# Values estimated by a neural network

At the ML-r2SCAN level, Cs3 O1 Zr4 (Pm-3m) shows a bulk modulus of 26.0 GPa.